Estimates for ideal, clean interfaces

Calculations on TaP(001) covered by CuAl₂(101) with surrogate r2SCAN+rVV10 yield a work per unit area to separate the interface into two free surfaces of 3.86 J m⁻².

Calculations on Fe(110) covered by Nb₄O₅(101) with surrogate r2SCAN+rVV10 yield a work per unit area to separate the interface into two free surfaces of 2.37 J m⁻².

With surrogate r2SCAN+rVV10, we obtain for P21/m HfTe3(001) on P-6m2 WC(11-20) a work per unit area to separate the interface into two free surfaces of 1.33 J m⁻².

Calculations on Ni₃Sn₄(001) covered by hexagonal C(0001) with surrogate r2SCAN+rVV10 yield a work per unit area to separate the interface into two free surfaces of 0.39 J m⁻².

With surrogate r2SCAN+rVV10, we obtain for InS(101) covered by SrMg(111) (remark: this method failed a lab check: work of separation) a work per unit area to separate the interface into two free surfaces of 1.76 J m⁻².

Calculations on the Li(110)/ScPO₄(100) (zircon type) interface with surrogate r2SCAN+rVV10 (remark: this method failed a lab check: a work of adhesion's change between two substrates) yield a reversible work per unit area to separate the interface into two free surfaces of 1.09 J m⁻².

With surrogate r2SCAN+rVV10, we obtain for RuAl(110) on RhSi(001) (FeSi structure) (remark: this method has passed no lab check, and failed one on pairs that react) a reversible work per unit area to separate the interface into two free surfaces of 3.62 J m⁻².

Calculations on HgCdTe₂(100) [zincblende (110)] covered by Cu₃Al(100) with surrogate r2SCAN+rVV10 (remark: this method failed a lab check: work of separation) yield a work per unit area to separate the interface into two free surfaces of 1.13 J m⁻².

With surrogate r2SCAN+rVV10, we obtain for CaZrO₃(100) covered by NiAl(110) (remark: this method failed a lab check: work of separation) a work per unit area to separate the interface into two free surfaces of 1.39 J m⁻².

Calculations on PdTe(0001) covered by Ti₃InN(100) with surrogate r2SCAN+rVV10 yield a work per unit area to separate the interface into two free surfaces of 2.95 J m⁻².

Calculations on Si₂CN₄(100) covered by MnAl(001) with surrogate r2SCAN+rVV10 (remark: this method failed a lab check: work of separation) yield a work per unit area to separate the interface into two free surfaces of 1.93 J m⁻².

Calculations on ZnPtF₆(01-12) covered by Pd₂Si(11-21) with surrogate r2SCAN+rVV10 (remark: this method failed a lab check: work of separation) yield a work per unit area to separate the interface into two free surfaces of 1.06 J m⁻².

With surrogate r2SCAN+rVV10, we obtain for I4/mcm Ta2Si(101) on Fm-3m BaTe(100) (remark: this method failed a lab check: work of separation) a work per unit area to separate the interface into two free surfaces of 1.14 J m⁻².

Calculations on the Nb(110)/TiSi(001) (FeB type) interface with surrogate r2SCAN+rVV10 (remark: this method has passed no lab check, and failed one on pairs that react) yield a reversible work per unit area to separate the interface into two free surfaces of 3.69 J m⁻².

With surrogate r2SCAN+rVV10, we obtain for Rb₂HgO₂(101) covered by TlBiS₂(10-11) a work per unit area to separate the interface into two free surfaces of 0.67 J m⁻².

Calculations on P6/mmm LaGa2(0001) on Cmcm ZrSi2(021) with surrogate r2SCAN+rVV10 yield a work per unit area to separate the interface into two free surfaces of 2.52 J m⁻².

With surrogate r2SCAN+rVV10, we obtain for Pm-3m FeNi3(100) on Pa-3 FeS2(100) (remark: this method failed a lab check: work of separation) a work per unit area to separate the interface into two free surfaces of 2.69 J m⁻².

Calculations on ferroelectric orthorhombic HfO₂(100) covered by InBO₃(10-14) with surrogate r2SCAN+rVV10 yield a work per unit area to separate the interface into two free surfaces of 1.38 J m⁻².

With surrogate r2SCAN+rVV10, we obtain for RbErS₂(0001) covered by Cu(110) (remark: this method failed a lab check: work of separation) a work per unit area to separate the interface into two free surfaces of 0.35 J m⁻².

Calculations on I4/m Hf5Te4(110) on P-3m1 TiS2(0001) with surrogate r2SCAN+rVV10 (remark: this method failed a lab check: work of separation) yield a work per unit area to separate the interface into two free surfaces of 1.1 J m⁻².

With surrogate r2SCAN+rVV10, we obtain for Sb(0001) on Ti-ended Ti3AlC2(0001) (312 MAX structure) (remark: this method has passed no lab check, and failed one on pairs that react) a reversible work per unit area to separate the interface into two free surfaces of 2.22 J m⁻².

With surrogate r2SCAN+rVV10, we obtain for ZrB₂(0001) covered by LaCu₂(10-10) a work per unit area to separate the interface into two free surfaces of 4.64 J m⁻².

With surrogate r2SCAN+rVV10, we obtain for W₂B(001) covered by WN(10-12) a work per unit area to separate the interface into two free surfaces of 5.85 J m⁻².

Calculations on KPrS₂(10-14) covered by KDyS₂(10-14) with surrogate r2SCAN+rVV10 yield a work per unit area to separate the interface into two free surfaces of 1.15 J m⁻².